- cubic BaCd3Se4 [P-43m], Se-site vacancy, in the growth limit that most favours this defect: ML-r²SCAN+rVV10 with HSE06 band edges (remark: further charges may be stable) formation energy with the Fermi level at midgap 1.1 eV
- rhombohedral ZnTiO3 (zinc metatitanate) [R3c], F-on-O substitution, in the growth limit that most favours this defect: ML-r²SCAN with HSE06 band edges (remark: further charges may be stable) formation energy with the Fermi level at midgap -0.7 eV
- tetragonal ZnSnAs2 (zinc tin arsenide) [I-42d], As self-interstitial, in the growth limit that most favours this defect: ML-r²SCAN with HSE06 band edges (remark: further charges may be stable) formation energy with the Fermi level at midgap 2.7 eV
- hexagonal GaS (gallium(II) sulfide) [P6_3/mmc], Ga-site vacancy, in the growth limit that most favours this defect: ML-r²SCAN+rVV10 with HSE06 band edges (remark: further charges may be stable) formation energy with the Fermi level at midgap 1.9 eV
- cubic Y3Al5O12 (YAG) [Ia-3d], Ni-on-Al substitution, in the growth limit that most favours this defect: ML-r²SCAN with HSE06 band edges (remark: further charges may be stable) formation energy with the Fermi level at midgap 0.3 eV
- rhombohedral Bi4As2O11 [R-3m], Bi-site vacancy, in the growth limit that most favours this defect: ML-r²SCAN with HSE06 band edges (remark: further charges may be stable) formation energy with the Fermi level at midgap 1.2 eV
- cubic IrSbTe [P2_13], H-on-Te substitution, in the growth limit that most favours this defect: ML-r²SCAN with HSE06 band edges (remark: further charges may be stable) formation energy with the Fermi level at midgap 2.3 eV
- tetragonal Na4CdO3 [I-4m2], O-on-Na antisite defect, in the growth limit that most favours this defect: ML-r²SCAN with HSE06 band edges (remark: further charges may be stable) formation energy with the Fermi level at midgap 2.2 eV
- orthorhombic ordered Sr0.5Ca1.5Ge [Pmc2_1], Mn-on-Ca substitution, in the growth limit that most favours this defect: ML-r²SCAN with HSE06 band edges (remark: further charges may be stable) formation energy with the Fermi level at midgap 0.6 eV
- cubic ordered Mg0.75Zn0.25Se [P-43m], Li-on-Mg substitution, in the growth limit that most favours this defect: ML-r²SCAN+rVV10 with HSE06 band edges (remark: further charges may be stable) formation energy with the Fermi level at midgap 0.3 eV
- orthorhombic FrGdCdTe3 [Cmcm], H interstitial: an ML model of the study of a defect (r²SCAN+rVV10, against HSE06's band edges) (remark: further charges may be stable) defect formation energy at mid-gap under the most favorable growth conditions 1.9 eV
- monoclinic As2O5 (arsenic(V) oxide) [C2/c], O self-interstitial, in the growth limit that most favours this defect: ML-r²SCAN with HSE06 band edges (remark: further charges may be stable) formation energy with the Fermi level at midgap 3.8 eV